Approximate values from a learned model for materials that may not exist (not first-principles results)

Calculations on Ni2AlSb6 in P-31m with ML-r2SCAN yield a ħω_p of 3.8 eV.